| formula | space group | system | method | remark | result |
|---|---|---|---|---|---|
| SnCa4O5 | Cmc21 | - | ML-HSE | - | predicted band gap 2.53 eV |
| CaSb4Te7 | P-3m1 | at 300 K | ML-r2SCAN+rVV10 | - | isotopically pure lattice thermal conductivity 1.40 W/(m K) |
| AcLi2PO | No. 63 | - | ML-r²SCAN | - | hole mass 0.48 m_e |
| amorphous C oxide | - | - | ML-r²SCAN | a learned potential made the glass | static dielectric constant 4.75 |